Learned estimates of DFT results for known or invented materials.

| Compound | Symmetry | Case | Theory | Result |
|---|---|---|---|---|
| Pb$_{2}$Ca$_{5}$O$_{6}$ | P$\bar{3}$1m, no. 162 | (10$\bar{1}$0) surface | ML-RPBE | adsorption energy of C by RPBE 4.1 eV |
| Rh$_{4}$FeMn$_{2}$Sb | P4/mmm, no. 123 | (100) surface | ML-r²SCAN | adsorption energy of OH by r2SCAN -0.8 eV |
| Ga$_{5}$Pt$_{12}$ | P4/n, no. 85 | (100) surface | ML-r²SCAN | adsorption energy of O by r2SCAN 1.1 eV |
| LiPt2Zn | Fm-3m | (110) surface | ML-RPBE | adsorption energy of H by RPBE -0.6 eV |
| Pt5Bi4 | P21/c | (001) surface | an ML model of the study of adsorption in HSE06+D4 (starting from r²SCAN's structures) | adsorption energy of O by HSE06+D4 1.9 eV |
| Ca3Pt4AgAl6 | Immm | (010) surface | ML-r²SCAN | adsorption energy of NH3 by r2SCAN -1.0 eV |
| Sc$_{3}$Si$_{2}$SnP$_{2}$ | Fmm2, no. 42 | (001) surface | an ML model of the study of adsorption in HSE06 (starting from r²SCAN's structures) | adsorption energy of S by HSE06 -0.8 eV |
| Zn$_{7}$Fe$_{3}$ | C2/m, no. 12 | (010) surface | ML-r²SCAN | adsorption energy of CO by r2SCAN -1.4 eV |